Estimates, from a fitted model

# ML-estimated thermal conductivity [W/mK]; ML-estimated enthalpy of formation from the elements [eV/at.]; ML-estimated Debye temperature [K]; ML-estimated atomic volume [Å³ per atom]
NbCu₃S₃.₇₈Se₀.₂₂ = 3.43, -0.71, 290, 20.4
Rb₃AgTe₁.₈S₀.₂ = 0.68, -0.96, 120, 43.0
Tb3Ge6N11 = 7.8, -0.74, 500, 13.17
Mn₃Sb₂ = 2.77, -0.16, 230, 19.58
Mg₀.₄₃Fe₀.₅₇O = 6.4, -2.18, 590, 9.95
BeLaOSe = 4.03, -2.45, 320, 17.77
Ga₀.₉In₀.₁Sb = 10.0, -0.20, 260, 29.1
MnSbSF2 (Cmcm) = 1.38, -1.73, 260, 18.09
CeOSbTe₂ = 0.73, -1.55, 180, 26.3
SnC = 161, 0.49, 460, 15.80
Ca3.1Ho0.9Bi3 (I-43d) = 1.05, -1.01, 190, 31.0
B₄Br₉Cl₃ = 1.40, -0.73, 110, 30.1
BiBr₂CuS = 0.73, -0.55, 170, 24.7
Ba₂Ca₂CeN₂O₁₁ = 1.61, -2.46, 350, 14.36
AgAlO₈Si₃ = 2.07, -2.87, 470, 13.58
In₀.₈₇Mg₀.₀₃₆₈Ag₀.₀₀₉₂Ni₁.₀₈₄ = 33.3, -0.22, 310, 15.87